Learned estimates of DFT results for materials that may not exist (not simulated directly).

Calculations on Ga4P4Sn in Cm with ML-r²SCAN yield a heat of formation of -0.33 eV atom⁻¹.
With ML-r2SCAN with HSE06 band edges, we obtain for Ga2AsP(110) contacted by CoZn13 (remark: this method failed a lab check) an n-type Schottky barrier height of 1.14 eV.
Calculations on one aluminum and one strontium atom with their lattice sites swapped in SrAl2ZrO6 in C2/c (charge: 0) with ML-r²SCAN yield a formation energy of a close antisite pair of 4.07 eV.
With ML-r²SCAN, we obtain for Y21Sc3Si8N32F8 in I4/mcm a CBM effective mass of 0.99 m_0.
Calculations on the Ga(010)/α-In2Se3 monolayer (tetrahedral In down) junction with ML-r2SCAN+rVV10 yield a work of separation without relaxation of 0.47 J m⁻².
With ML-HSE06, we obtain for BaIn2Sb4 in Pnma a high-frequency dielectric constant of 19.2.
With ML-r²SCAN, we obtain for CaIrMgIn in C2/m a heat of formation of -0.47 eV atom⁻¹.
Calculations on the (100) surface of LiMn2Ge in Fm-3m with ML-r²SCAN yield a surface energy γ of 1.20 J m⁻².
With ML-r2SCAN+rVV10, we obtain for amorphous Si67Ta21Y12 oxynitride with 65% N (remark: a learned potential made the glass) a per-atom formation energy of -1.83 eV atom⁻¹.
With ML-r2SCAN+rVV10 with HSE06 band edges, we obtain for hexagonal MoTe2(0001) with a cubic SrZrO3(100) overlayer, fit 2 an E_v(SrZrO3) - E_v(MoTe2) of -0.94 eV.
Calculations on crystalline Hf3MoN4 on amorphous HfSiO4 with 2 O/nm² between them with ML-r²SCAN (remark: a learned potential made the glass; this method failed a lab check) yield an effective workfunction Φ_eff of 4.17 eV.
With ML-r2SCAN+rVV10, we obtain for the (31-2) face of AlS2 in C2/m an ionization potential of 6.16 eV.